According to ML-r2SCAN+rVV10, the Ru(0001)/Pd-terminated PdCoO2(0001) interface (remark: this method failed a lab check) has a contact angle (CA) of 57 degrees. According to ML-r2SCAN+rVV10, Bi(0001) on N-ended Ta2N(0001) (ε-Fe2N structure) (remark: this method failed a lab check) has a contact angle (CA) of 48 degrees. According to ML-r2SCAN+rVV10, the TiN(001)/MoO2(−101) interface (remark: this method failed a lab check) has a contact angle (CA) of 97 degrees. At the ML-r2SCAN+rVV10 level, Zr(0001) on Pd2Si(10−11) (Fe2P structure) (remark: this method failed a lab check) shows a contact angle (CA) of 28 degrees. According to ML-r2SCAN+rVV10, the Pd(111)/Sb2O3(100) interface (remark: this method failed a lab check) has a contact angle (CA) of 120 degrees. According to ML-r2SCAN+rVV10, Ta(110) on W2C(101) (ζ-Fe2N structure) (remark: this method failed a lab check) has a contact angle (CA) of 43 degrees. According to ML-r2SCAN+rVV10, the Zn(0001)/BaF2(111) interface (remark: this method failed a lab check) has a contact angle (CA) of 107 degrees. According to ML-r2SCAN+rVV10, the Re(0001)/PdSi(111) interface (remark: this method failed a lab check) has a contact angle (CA) of 79 degrees.